compound & space group & theory & position of the strongest infrared absorption band [1/cm] \\
\hline
BeNb$_{2}$O$_{6}$ & P4$_{2}$/mnm & ML-r2SCAN & 239 \\